Neural-network predictions for materials that may not exist:

Calculations on 59.6ZnO·14.9Ga2O3·9.3In2O3·16.1SnO2 glass with ML-r2SCAN+rVV10 (remark: a learned potential made the glass) yield a Young's modulus E of 106 GPa.